{"formula": "In0.875Al0.125P/GaAs on In0.8125Al0.1875P(001)", "xc": "ML-HSE06+SOC", "remark": "this method failed a lab check", "Ec(GaAs) - Ec(In0.875Al0.125P) [eV]": -0.2}
{"formula": "TiSe2 (0001) deposited on Ba2ZrS4 (001)", "xc": "ML-r2SCAN+rVV10 with HSE06 band edges", "remark": "this method failed a lab check", "φBn [eV]": 0.9}
{"formula": "Ni-Ir-P metallic glass (32 at.% Ir and 8 at.% P, balance Ni)", "xc": "ML-DFT-r2SCAN", "remark": "a learned potential made the glass", "density (d) [g/cm^3]": 13.7}
{"formula": "Rh6Sn6Nb3Sc9Mg10", "sg": "P3m1", "xc": "ML-DFT-r2SCAN", "intraband plasma frequency [eV]": 1.5}
{"formula": "Zn2BaO3", "sg": "Immm", "xc": "ML-DFT-HSE06", "ε∞": 4.1}
{"formula": "amorphous tantalum lutetium gallium oxide (Ta0.89Lu0.08Ga0.03O2.39)", "xc": "ML-r2SCAN+rVV10", "remark": "a learned potential made the glass", "density (d) [g/cm^3]": 7.6}
{"formula": "a-AlHfYLaON (16.8 at.% Al, 14.4 at.% Hf, 7.2 at.% Y, 1.6 at.% La, 45.6 at.% O and 14.4 at.% N)", "xc": "ML-r2SCAN+rVV10", "remark": "a learned potential made the glass", "density (d) [g/cm^3]": 6.3}
{"formula": "strontium metaborate", "sg": "Pbcn", "xc": "ML-r2SCAN+rVV10", "static relative permittivity": 7}
{"formula": "La5Cu6", "sg": "Pm-3m", "xc": "ML-DFT-r2SCAN", "bulk modulus B [GPa]": 56}
{"formula": "Cr3In2O12", "sg": "P21/c", "xc": "ML-DFT-HSE06", "static relative permittivity": 7}
{"formula": "VTi4CN4", "sg": "R3m", "xc": "ML-DFT-r2SCAN", "estimated band gap [eV]": 0.0}
{"formula": "a-Se-Lu-In (27 at.% Lu and 12 at.% In, balance Se)", "xc": "ML-r2SCAN+rVV10", "remark": "a learned potential made the glass", "density (d) [g/cm^3]": 7.1}
{"formula": "LiCSeO3F3", "sg": "P21/c", "xc": "ML-r2SCAN+rVV10", "estimated band gap [eV]": 5.4}
{"formula": "Ru3Mo6SnCu2", "sg": "P1", "xc": "ML-DFT-PBEsol", "electrical resistivity at 300 K [μΩ-cm]": 48}
{"formula": "Bi3Sn8Ag3Cr2", "sg": "C2/c", "xc": "ML-DFT-r2SCAN", "intraband plasma frequency [eV]": 2.9}
{"formula": "Pm-3m ZrIr3(100) on P3221 SiO2(10-10)", "xc": "ML-r2SCAN+rVV10", "remark": "this method failed a lab check", "W_sep [J/m^2]": 3.4}